A fitted model's guesses for possibly hypothetical materials (not simulated directly).

Calculations on the Hg impurity in Al at T = 800 K with ML-r²SCAN yield a free energy of solute segregation to grain boundaries of -0.42 eV. With ML-r²SCAN, we obtain for the Zn impurity in Ag at T = 600 K a free energy of solute segregation to grain boundaries of -0.14 eV. Calculations on O in Mo at 700 K with ML-r²SCAN yield a free energy of solute segregation to grain boundaries of -2.66 eV. Calculations on the F impurity in Au at T = 600 K with ML-r²SCAN yield a free energy of solute segregation to grain boundaries of -0.45 eV. With ML-r²SCAN, we obtain for the Pd impurity in Al at T = 450 K a free energy of solute segregation to grain boundaries of -0.39 eV. Calculations on the Pd impurity in W at T = 600 K with ML-r²SCAN yield a free energy of solute segregation to grain boundaries of -1.51 eV. With ML-r²SCAN, we obtain for the Al impurity in Ta at T = 850 K a free energy of solute segregation to grain boundaries of -0.62 eV. Calculations on Ba in hcp Co at 450 K with ML-r²SCAN yield a free energy of solute segregation to grain boundaries of -2.07 eV. Calculations on the Ba impurity in Rh at T = 600 K with ML-r²SCAN yield a free energy of solute segregation to grain boundaries of -2.16 eV. With ML-r²SCAN, we obtain for the B impurity in Ni at T = 450 K a free energy of solute segregation to grain boundaries of -1.63 eV. Calculations on the Sr impurity in Cu at T = 750 K with ML-r²SCAN yield a free energy of solute segregation to grain boundaries of -1.94 eV. Calculations on Na in Pd at 900 K with ML-r²SCAN yield a free energy of solute segregation to grain boundaries of -0.20 eV.